Machine-learning estimates, not calculations

According to ML-r2SCAN+rVV10, hexagonal VP(10-10) covered by orthorhombic PtSi(101) has a work of separation of 2 J m⁻².
According to ML-r2SCAN+rVV10, Cc Cu2GeS3(010) on I-42d CuGaS2(110) has a work of separation of 1.4 J m⁻².
At the ML-r2SCAN+rVV10 level, P42/mnm RuO2(101) on P63/mmc CuScO2(11-20) (remark: this method failed a lab check: work of separation) shows a work of separation of 1.1 J m⁻².
At the ML-r2SCAN+rVV10 level, monoclinic Nb2O5(001) covered by 1T'-MoTe2(001) (remark: this method failed a lab check: work of separation) shows a work of separation of 0.3 J m⁻².
At the ML-r2SCAN+rVV10 level, B2 TiTc(111) covered by cubic LaPb3(111) shows a work of separation of 2.5 J m⁻².
According to ML-r2SCAN+rVV10, cubic PdCu3(100) covered by hexagonal Mg(0001) has a work of separation of 2.9 J m⁻².
According to ML-r2SCAN+rVV10, Al(111) on a WB(110) substrate (remark: this method has passed no lab check, and failed one on pairs that react) has a work of separation of 2.7 J m⁻².
At the ML-r2SCAN+rVV10 level, rhombohedral KBrO3(11-20) covered by D0a TaNi3(001) (remark: this method failed a lab check: work of separation) shows a work of separation of 2.2 J m⁻².